# Machine-learning estimates for materials that may not exist

[ML-r2SCAN] LaPd2H2 in P-3m1: F_vib including zero-point energy at 100 K = 68.6 meV/atom
[ML-r²SCAN+rVV10] orthorhombic La2TeS2 in Immm: F_vib including zero-point energy at 100 K = 19.6 meV/atom
[ML-r²SCAN+rVV10] monoclinic SrS2 in C2/c: F_vib including zero-point energy at 100 K = 29.3 meV/atom
[ML-r2SCAN] tetragonal ZrGa2Al in I4/mmm: F_vib including zero-point energy at 100 K = 30.0 meV/atom
[ML-r²SCAN+rVV10] monoclinic Ta2V3S10 in P2_1/m: F_vib including zero-point energy at 100 K = 42.6 meV/atom
[ML-r²SCAN+rVV10] monoclinic Ba6TeGe4 in C2/c: F_vib including zero-point energy at 100 K = 6.5 meV/atom
[ML-r2SCAN] rhombohedral GaSb3(AsO4)6 in R3: F_vib including zero-point energy at 100 K = 78.0 meV/atom
[ML-r²SCAN+rVV10] rhombohedral GeCdTeSe in R3m: F_vib including zero-point energy at 100 K = 11.8 meV/atom
[ML-r2SCAN] orthorhombic Sr8HfSi3O16 in Pbam: F_vib including zero-point energy at 100 K = 63.6 meV/atom
[ML-r2SCAN] monoclinic BaSrCaSeO6 in Cm: F_vib including zero-point energy at 100 K = 58.4 meV/atom
[ML-r²SCAN+rVV10] KBiCuCl6 in Cccm: F_vib including zero-point energy at 100 K = 18.6 meV/atom
[ML-r²SCAN+U] orthorhombic SrNi(SO3)2 in Cmc2_1: F_vib including zero-point energy at 100 K = 74.0 meV/atom